Neural-network predictions for known or invented materials (not simulated directly):

ML-r2SCAN and r2SCAN+rVV10 run on ZnCdSO [P6422] finished: electronic permittivity = 5.95
ML-DFT-HSE06 run on Ca3ZnMnO6 [#167] finished: electronic permittivity = 4.21